None of the values below was calculated or measured; each is a machine-learned estimate of what the named method would yield. Some random noise has been added.

This section concerns Se on the Si sublattice at the junction of Pt2Si (ThH2 type) and Si(110) (remark: an idealized interface), whose segregation energy in ML-estimated r2SCAN is about -2.3 eV.
What does ML-estimated r2SCAN give for the segregation energy (minimum dopant energy over interface sites minus its energy within the semiconductor) of an interstitial Zn atom at the Si(111) face beneath a layer of Rh2Si (remark: an idealized interface)? -2.8 eV.
Next is a single C interstitial in the interfacial region of YGe/Si(001) (remark: an idealized interface), where ML-estimated r2SCAN puts the segregation energy (energy change on moving the dopant from inside the semiconductor to its most stable interface site) at about -2.6 eV.
The table lists the ML-estimated r2SCAN interfacial dopant segregation energy for interstitial Cl at the boundary between Ge(001) and a film of Nb (remark: an idealized interface) as -3.13 eV.
With exchange and correlation described by ML-estimated r2SCAN, the dopant segregation energy for Sb occupying one Ge site at the boundary between Ge(001) and a film of Bi (remark: an idealized interface) is -1.07 eV.
We consider a single Co interstitial at the interface between W (bcc) and Ge(001) (remark: an idealized interface), for which the ML-estimated r2SCAN segregation energy (dopant energy at the best interface site minus that inside the semiconductor) is -2.84 eV.
Applied to an interstitial Cu atom at the interface that Si(111) forms with Yb3Ge5 (remark: an idealized interface), ML-estimated r2SCAN gives the interfacial segregation energy (energy at the preferred interface site, taking the semiconductor interior as zero) as -1.1 eV.
At the ML-estimated r2SCAN level, the interfacial segregation energy (energy at the preferred interface site, taking the semiconductor interior as zero) for amorphous Y0.9Hf0.1O1.55 on SiGe3(001) with Ta at an interstitial site at the interface (remark: an idealized interface; a learned potential made the glass) is -3.9 eV.
ML-estimated r2SCAN puts the solute segregation energy (energy with the dopant at its preferred interface site less that with it in the semiconductor) for amorphous Ti0.6Zn0.4O1.6 on SiGe(001) with an extra Hf atom between lattice sites at the interface (remark: an idealized interface; a learned potential made the glass) at about -5.1 eV.
For the dopant segregation energy (best interface site relative to the semiconductor interior, negative if the interface is preferred) for interstitial Hf at the boundary between Si(001) and a film of Ni (fcc) (remark: an idealized interface), the ML-estimated r2SCAN value is -3.5 eV.
Applied to the Sc/Ge(001) heterointerface hosting Cr at an interstitial site (remark: an idealized interface), ML-estimated r2SCAN gives the best-site segregation energy as about -1.6 eV.
